Estimates for ideal, clean interfaces

Within ML-r2SCAN+rVV10, TiAl$_{3}$(001) (I4/mmm) on Pd(100) (Fm$\bar{3}$m) is found to have a work of separation of 5.86 J/m².
Pm-3m ErMg(110) on I4/mcm CuAl2(110) was studied in ML-r2SCAN+rVV10, where its work of separation equals 2.49 J/m².
P42/mnm MgF2(101) on Pnma LaCrO3(110) was studied in ML-r2SCAN+rVV10, where its work of separation equals 1.33 J/m².
Within ML-r2SCAN+rVV10, ScB$_{2}$(0001) (P6/mmm) on KInTe$_{2}$(100) (I4/mcm) (remark: this method failed a lab check: work of separation) is found to have a work of separation of 1.8 J/m².
Within ML-r2SCAN+rVV10, La(111)/rutile-structured SiO$_{2}$(110) (remark: this method failed a lab check: a work of adhesion's change between two substrates) is found to have a work of separation of 1.65 J/m².
Within ML-r2SCAN+rVV10, Rh(001) on Ni2Si(210) (Co2Si structure) (remark: this method has passed no lab check, and failed one on pairs that react) is found to have a work of separation of 4.6 J/m².
NbPd$_{3}$(001) (I4/mmm) on Rh(100) (Fm$\bar{3}$m) was studied in ML-r2SCAN+rVV10, where its work of separation equals 6.49 J/m².
Within ML-r2SCAN+rVV10, NiSb$_{2}$(010) (Pnnm) on TaP(101) (I4$_{1}$md) is found to have a work of separation of 1.72 J/m².
Within ML-r2SCAN+rVV10, PdCu$_{3}$(100) (Pm$\bar{3}$m) on YSi(111) (Cmcm) is found to have a work of separation of 2.87 J/m².